# A fitted model's guesses for known or invented materials

GaBO3(10-14) covered by B6P(01-12); ML-r²SCAN+rVV10 (remark: this method failed a lab check); work of separation: 2.01 J/m²